Estimates for ideal, clean interfaces

## P63/mmc NbSe2(0001) on P-421m BaS3(100)
ML-predicted r2SCAN+rVV10 results
remark: this method failed a lab check: work of separation
work of interfacial separation: 0.32 J m-2

## TiW(110) [bcc (110)]/CoAl(110) interface
ML-predicted r2SCAN+rVV10 results
work of interfacial separation: 4.78 J m-2

## Mg(10-11)/MgTiO3(10-14) interface
ML-predicted r2SCAN+rVV10 results
remark: this method failed a lab check: work of separation
work of interfacial separation: 1.19 J m-2

## LaPt2(110)/FePd(001) interface
ML-predicted r2SCAN+rVV10 results
work of interfacial separation: 3.15 J m-2

## Th(100)/PtAl(111) interface
ML-predicted r2SCAN+rVV10 results
work of interfacial separation: 4.03 J m-2

## ScGe(010)/Nb3Te(100) interface
ML-predicted r2SCAN+rVV10 results
work of interfacial separation: 2.45 J m-2

## Ibam Ti6Ge5(010) on F-43m AlAs(100)
ML-predicted r2SCAN+rVV10 results
remark: this method failed a lab check: work of separation
work of interfacial separation: 1.77 J m-2

## TiO(001)/SrMg(110) interface
ML-predicted r2SCAN+rVV10 results
work of interfacial separation: 1.75 J m-2